Compound & Theory & Remark & Result \\
\hline
junction between CdMgS (Cd content 93.75%) and Hg$_{0.375}$Zn$_{0.125}$Mg$_{0.5}$S, coherently strained to (110)-oriented GaAs$_{0.375}$Sb$_{0.625}$ & ML-HSE06 + spin-orbit coupling & this method failed a lab check & conduction band lineup (Hg$_{0.375}$Zn$_{0.125}$Mg$_{0.5}$S measured from Cd$_{0.9375}$Mg$_{0.0625}$S) -0.06 eV \\
Si/GaAs0.9375P0.0625 on InP(001) & ML-HSE06 + spin-orbit coupling & this method failed a lab check & conduction band lineup (GaAs$_{0.9375}$P$_{0.0625}$ measured from Si) 0.44 eV \\